- junction between In0.1875Al0.6875Ga0.125As and In0.25Al0.75As0.375P0.625 grown on In0.1875Al0.8125Sb(001): ML-HSE06+SOC (remark: this method failed a lab check) valence band step from the second layer to the first layer 0.12 eV
- junction between InGaAs (In fraction 0.3125) and InP grown on AlAs0.625Sb0.375(110): ML-HSE06+SOC (remark: this method failed a lab check) valence band step from the second layer to the first layer 0.46 eV
- junction between MgSe and GaP grown on ZnTe(001): ML-HSE06+SOC (remark: this method failed a lab check) valence band step from the second layer to the first layer -1.64 eV
- junction between InP and In0.5625Ga0.4375As0.6875Sb0.3125 grown on InP(110): ML-HSE06+SOC (remark: this method failed a lab check) valence band step from the second layer to the first layer -0.90 eV
- junction between InGaAs (In fraction 0.5) and In0.875Al0.0625Ga0.0625As grown on GaSb(001): ML-HSE06+SOC (remark: this method failed a lab check) valence band step from the second layer to the first layer 0.16 eV
- In0.375Ga0.625As0.125Sb0.875/In0.4375Al0.5625Sb on GaSb(001): ML-HSE06+SOC (remark: this method failed a lab check) valence band step from the second layer to the first layer 0.14 eV
- junction between HgZnS (Hg fraction 0.5) and Zn0.25Cd0.25Mg0.5S grown on Si(001): ML-HSE06+SOC (remark: this method failed a lab check) valence band step from the second layer to the first layer 0.76 eV
- junction between AlGaAs (Al fraction 0.375) and In0.125Al0.875As0.6875P0.3125 grown on Al0.1875Ga0.8125P(001): ML-HSE06+SOC (remark: this method failed a lab check) valence band step from the second layer to the first layer 0.43 eV
- InSb/Cd0.625Mg0.375Te on Zn0.375Cd0.625Te(001): ML-HSE06+SOC (remark: this method failed a lab check) valence band step from the second layer to the first layer 1.03 eV
- junction between InAsSb (Sb fraction 0.5) and AlSb grown on InAs(110): ML-HSE06+SOC (remark: this method failed a lab check) valence band step from the second layer to the first layer 0.30 eV
- junction between AlGaAs (Al fraction 0.9375) and GaAsP (P fraction 0.3125) grown on GaAs(110): ML-HSE06+SOC (remark: this method failed a lab check) valence band step from the second layer to the first layer -0.44 eV
- junction between CdSeTe (Te fraction 0.0625) and AlGaSb (Al fraction 0.0625) grown on GaSb(001): ML-HSE06+SOC (remark: this method failed a lab check) valence band step from the second layer to the first layer -1.31 eV
- junction between In0.75Ga0.25As0.8125Sb0.1875 and In0.5Al0.5As0.875Sb0.125 grown on GaSb(001): ML-HSE06+SOC (remark: this method failed a lab check) valence band step from the second layer to the first layer 0.19 eV
- junction between HgCdS (Hg fraction 0.375) and Hg0.0625Cd0.375Mg0.5625S grown on ZnTe(001): ML-HSE06+SOC (remark: this method failed a lab check) valence band step from the second layer to the first layer 0.51 eV
- Al0.4375Ga0.5625Sb/CdS on GaSb(110): ML-HSE06+SOC (remark: this method failed a lab check) valence band step from the second layer to the first layer 1.76 eV
- ZnSe/Al0.625Ga0.375As on GaAs(001): ML-HSE06+SOC (remark: this method failed a lab check) valence band step from the second layer to the first layer -0.64 eV